Machine-learning estimates, not calculations

{"compound": "tetragonal NbPd3(101)/tetragonal Mo5Ge3(101) junction", "method": "ML-predicted r2SCAN+rVV10", "interfacial work of separation [J m-2]": 4.47}
{"compound": "α-Ti3SiC2(10-12)/cubic PdCu3(110) junction", "method": "ML-predicted r2SCAN+rVV10", "interfacial work of separation [J m-2]": 3.12}
{"compound": "cementite-type Cr3C(011)/monoclinic Ni3Sn4(100) junction", "method": "ML-predicted r2SCAN+rVV10", "interfacial work of separation [J m-2]": 4.05}
{"compound": "hexagonal YSi2(11-20)/ε-Ni3N(11-21) junction", "method": "ML-predicted r2SCAN+rVV10", "interfacial work of separation [J m-2]": 3.33}